Estimated by a model fitted to DFT

Within surrogate r2SCAN+rVV10, Sb$_2$Se$_3$(100) with a MnAl(001) overlayer (remark: this method failed a lab check: work of separation) is found to have a W$_{sep}$ of 1.97 J m⁻².